Task: estimate the ML-r2SCAN meta-GGA result for amorphous SiO2/HfO2 with an oxide layer of 75% Sn and 25% B (remark: a learned potential made the glass; this method failed a lab check; the HfO2 is largely crystalline).
Answer: Vt shift -0.04 V

Q: What does ML-r2SCAN meta-GGA give for SiO2/HfO2 (amorphous, oxide dipole layer with Zr/Dy = 75/25) (remark: a learned potential made the glass; this method failed a lab check; the HfO2 is largely crystalline)?
A: The Vt shift is -0.16 V.

Q: What does ML-r2SCAN meta-GGA give for a stack with a mixed oxide of cerium (50%) and scandium (50%) between amorphous SiO2 and amorphous HfO2 at a coverage of 10.9×10¹⁴ cations/cm² (remark: a learned potential made the glass; this method failed a lab check; the HfO2 is largely crystalline)?
A: The Vt shift is -0.38 V.

Q: What does ML-r2SCAN meta-GGA give for amorphous SiO2/HfO2 with an oxide layer of 75% Sn and 25% Nd (remark: a learned potential made the glass; this method failed a lab check; the HfO2 is largely crystalline)?
A: The Vt shift is -0.17 V.

Task: estimate the ML-r2SCAN meta-GGA result for SiO2/HfO2 (amorphous, oxide dipole layer with Eu/Ag = 75/25) (remark: a learned potential made the glass; this method failed a lab check; the HfO2 is largely crystalline).
Answer: Vt shift -0.69 V

Task: estimate the ML-r2SCAN meta-GGA result for SiO2/HfO2 (amorphous, oxide dipole layer with V/Ba = 75/25) (remark: a learned potential made the glass; this method failed a lab check; the HfO2 is largely crystalline).
Answer: Vt shift -0.59 V

Q: What does ML-r2SCAN meta-GGA give for amorphous SiO2/HfO2 with an oxide layer of 75% Na and 25% Ga (remark: a learned potential made the glass; this method failed a lab check; the HfO2 is largely crystalline)?
A: The Vt shift is -1.21 V.

Q: What does ML-r2SCAN meta-GGA give for an amorphous SiO2–HfO2 dielectric stack whose strontium oxide interlayer contains 3.6×10¹⁴ cations per square centimetre (remark: a learned potential made the glass; this method failed a lab check; the HfO2 is largely crystalline)?
A: The Vt shift is -1.15 V.

Q: What does ML-r2SCAN meta-GGA give for SiO2/HfO2 (amorphous, oxide dipole layer with C/Ta = 50/50) (remark: a learned potential made the glass; this method failed a lab check; the HfO2 is largely crystalline)?
A: The Vt shift is -0.41 V.

Q: What does ML-r2SCAN meta-GGA give for SiO2/HfO2 (amorphous, oxide dipole layer with Ba/U = 75/25) (remark: a learned potential made the glass; this method failed a lab check; the HfO2 is largely crystalline)?
A: The Vt shift is -0.91 V.

Q: What does ML-r2SCAN meta-GGA give for SiO2/HfO2 (amorphous, oxide dipole layer with Al/Tc = 75/25) (remark: a learned potential made the glass; this method failed a lab check; the HfO2 is largely crystalline)?
A: The Vt shift is 0.04 V.

Q: What does ML-r2SCAN meta-GGA give for amorphous SiO2/HfO2 with an oxide layer of 75% Sm and 25% P (remark: a learned potential made the glass; this method failed a lab check; the HfO2 is largely crystalline)?
A: The Vt shift is -0.43 V.

Q: What does ML-r2SCAN meta-GGA give for SiO2/HfO2 (amorphous, oxide dipole layer with La/Sn = 50/50) (remark: a learned potential made the glass; this method failed a lab check; the HfO2 is largely crystalline)?
A: The Vt shift is -0.37 V.

Task: estimate the ML-r2SCAN meta-GGA result for SiO2/HfO2 (amorphous, oxide dipole layer with Ac/Sr = 75/25) (remark: a learned potential made the glass; this method failed a lab check; the HfO2 is largely crystalline).
Answer: Vt shift -0.76 V

Task: estimate the ML-r2SCAN meta-GGA result for amorphous SiO2/HfO2 with an oxide layer of 50% Sr and 50% V (remark: a learned potential made the glass; this method failed a lab check; the HfO2 is largely crystalline).
Answer: Vt shift -0.62 V

Q: What does ML-r2SCAN meta-GGA give for amorphous SiO2/HfO2 with an oxide layer of 75% Be and 25% W (remark: a learned potential made the glass; this method failed a lab check; the HfO2 is largely crystalline)?
A: The Vt shift is 0.10 V.

Task: estimate the ML-r2SCAN meta-GGA result for SiO2/HfO2 (amorphous, oxide dipole layer with La/W = 50/50) (remark: a learned potential made the glass; this method failed a lab check; the HfO2 is largely crystalline).
Answer: Vt shift -0.42 V

Q: What does ML-r2SCAN meta-GGA give for SiO2/HfO2 (amorphous, oxide dipole layer with Ba/P = 50/50) (remark: a learned potential made the glass; this method failed a lab check; the HfO2 is largely crystalline)?
A: The Vt shift is -0.85 V.

Q: What does ML-r2SCAN meta-GGA give for SiO2/HfO2 (amorphous, oxide dipole layer with Pr/Zr = 75/25) (remark: a learned potential made the glass; this method failed a lab check; the HfO2 is largely crystalline)?
A: The Vt shift is -0.49 V.

Task: estimate the ML-r2SCAN meta-GGA result for an amorphous SiO2–HfO2 dielectric stack whose polonium oxide interlayer contains 10.9×10¹⁴ cations per square centimetre (remark: a learned potential made the glass; this method failed a lab check; the HfO2 is largely crystalline).
Answer: Vt shift -0.84 V

Task: estimate the ML-r2SCAN meta-GGA result for amorphous SiO2/HfO2 with an oxide layer of 75% Ga and 25% Al (remark: a learned potential made the glass; this method failed a lab check; the HfO2 is largely crystalline).
Answer: Vt shift 0.15 V

Task: estimate the ML-r2SCAN meta-GGA result for SiO2/HfO2 (amorphous, oxide dipole layer with Ac/Lu = 75/25) (remark: a learned potential made the glass; this method failed a lab check; the HfO2 is largely crystalline).
Answer: Vt shift -0.51 V

Task: estimate the ML-r2SCAN meta-GGA result for SiO2/HfO2 (amorphous, oxide dipole layer with Nd/Ba = 75/25) (remark: a learned potential made the glass; this method failed a lab check; the HfO2 is largely crystalline).
Answer: Vt shift -0.85 V

Task: estimate the ML-r2SCAN meta-GGA result for SiO2/HfO2 (amorphous, oxide dipole layer with Gd/Dy = 75/25) (remark: a learned potential made the glass; this method failed a lab check; the HfO2 is largely crystalline).
Answer: Vt shift -0.43 V